| crystal | space group | method | estimated band gap [eV] |
|---|---|---|---|
| Mg₂InAsS₂ | Pmn2₁, orthorhombic | ML-DFT-HSE06 | 2.0 |
| Li3NbO4 | P63mc | ML-HSEsol | 6.7 |
| Pb₂In₂S₃ | I2₁3, cubic | ML-DFT-HSE06 | 0.1 |
| Zn₅NiTe₆ | P4₂/mmc, tetragonal | ML-DFT-HSE06 | 1.1 |
| Li₂Mg₃SnAs₄ | I4̄2m, tetragonal | ML-HSEsol | 1.5 |
| Al₅SbTe₃As₂ | Cm, monoclinic | ML-DFT-HSE06 | 1.8 |
| SiGe3SeO7 | P1 | ML-DFT-HSE06 | 4.5 |
| Mg₂WMoC₄ | P6̄m2, hexagonal | ML-DFT-HSE06 | 0.0 |